Task: estimate the ML-RPBE result for Ba₂O₇Ru₂(111) surface [Fd-3m].
Answer: RPBE adsorption energy of C 2.87 eV

Q: What does ML-r²SCAN give for Ca₂Na₃NpO₆ [C2/m]?
A: The hole effective mass m_h* is 25.5 m0.

Task: estimate the ML-r²SCAN result for amorphous Co₅₇Ta₁₁W₇B₂₅ (remark: a learned potential made the glass).
Answer: formation energy -0.03 eV atom⁻¹

Task: estimate the ML-r²SCAN result for As₄Pd₄Y₃ [Immm].
Answer: predicted bandgap 0.00 eV

Task: estimate the ML model of the study of adsorption in HSE06 (starting from r2SCAN's structures) result for As₃Mn₂Ru(01-14) surface [P-3m1].
Answer: HSE06 ΔE_ads(H) -0.31 eV

Q: What does ML-r2SCAN with HSE06 band edges give for TiSe on top of Si (001) (remark: this method failed a lab check)?
A: The n-type Schottky barrier height is 0.50 eV.

Q: What does ML-r2SCAN with HSE06 band edges give for ScCo on top of O-terminated diamond (001) (remark: this method failed a lab check)?
A: The n-type Schottky barrier height is 3.76 eV.

Task: estimate the ML-r2SCAN+rVV10 result for CaEu2Al [P4/mmm].
Answer: K_0 24.2 GPa